Estimates from a network trained on simulations for possibly hypothetical materials (not simulated directly):

Within ML-r2SCAN, La2HfPt2 (P4/mbm) is found to have a real part of the dielectric function at 633 nm of -3.9.
a TmMg (100)/tin dioxide (110) junction was studied in ML-r2SCAN+rVV10, where its smallest cross-interface atomic separation equals 2.05 Å.
Within ML-r2SCAN, Sr10Mg3Zn2Si6Ge4S35 (P-421m) is found to have a polaronic electron mass of 1.03 mₑ.
Cu3PC3S (No. 8) was studied in ML-r2SCAN, where its zero-point energy equals 76 meV atom⁻¹.